Calculated results with some random noise added

4H-SiC, B–F complex (B_{Si}–F_{i}) by approximate HSE06 (remark: B_Si–F_i can rearrange into a lower defect) => binding energy Eb (p-type limit, EF = Ev, positive if bound) 1.73 eV